Learned estimates of DFT results (not calculations)

## a-Se-Si-Te-Sb (16 at.% Si, 9 at.% Te and 7 at.% Sb, balance Se)
ML-hybrid DFT (HSE06) results
remark: a learned potential made the glass
predicted gap without tail states: 2.09 eV

## amorphous lanthanum tin silicon oxide (Sn/(La+Sn+Si) = 0.2, Si/(La+Sn+Si) = 0.1)
ML-hybrid DFT (HSE06) results
remark: a learned potential made the glass
predicted gap with tail states: 4.65 eV

## a-Ga-Te-Se (40 at.% Te and 13 at.% Se, balance Ga)
ML-r²SCAN+D3 results
remark: a learned potential made the glass
predicted gap without tail states: 1.54 eV

## amorphous Si77Al16Y7 oxynitride with 33% N
ML-DFT (r2SCAN) results
remark: a learned potential made the glass
predicted gap with tail states: 3.62 eV

## amorphous Ge54Ta32La14 oxide
ML-DFT (r2SCAN) results
remark: a learned potential made the glass
predicted gap with tail states: 3.85 eV

## amorphous silicon yttrium oxide (Si0.95Y0.05O1.975)
ML-DFT (r2SCAN) results
remark: a learned potential made the glass
predicted gap with tail states: 5.18 eV

## a-TaSiYScON (19.24 at.% Ta, 12.59 at.% Si, 2.45 at.% Y, 0.7 at.% Sc, 39.01 at.% O and 26.01 at.% N)
ML-DFT (r2SCAN) results
remark: a learned potential made the glass
predicted gap with tail states: 2.48 eV

## a-S-Si-As (26 at.% Si and 11 at.% As, balance S)
ML-r²SCAN+D3 results
remark: a learned potential made the glass
predicted gap without tail states: 2.75 eV